Estimated by a model fitted to DFT

orthorhombic Cu3Al (100) on a cubic LaNi2 (111) substrate by estimated r2SCAN+rVV10 → work of interfacial separation 2.67 J m⁻²
tetragonal FePt (101) on a cubic ScNiSb (110) substrate by estimated r2SCAN+rVV10 (remark: this method failed a lab check: work of separation) → work of interfacial separation 2.78 J m⁻²
monoclinic NbSb2 (001) on an orthorhombic Zn2PN3 (100) substrate by estimated r2SCAN+rVV10 (remark: this method failed a lab check: work of separation) → work of interfacial separation 1.76 J m⁻²
trigonal TiSe2 (0001) on a rhombohedral PtCoO2 (01-12) substrate by estimated r2SCAN+rVV10 → work of interfacial separation 0.89 J m⁻²
R-3c Ni3C(11-23) on Pm-3m CoAl(110) by estimated r2SCAN+rVV10 → work of interfacial separation 4.18 J m⁻²
trigonal SrMg2Bi2 (0001) on a rhombohedral RbLuSe2 (10-14) substrate by estimated r2SCAN+rVV10 → work of interfacial separation 0.67 J m⁻²
hexagonal WB2 (0001) on a cubic HfMo2 (110) substrate by estimated r2SCAN+rVV10 → work of interfacial separation 5.09 J m⁻²
rhombohedral PdCoO2 (01-12) on a cubic VTc (110) substrate by estimated r2SCAN+rVV10 → work of interfacial separation 3.56 J m⁻²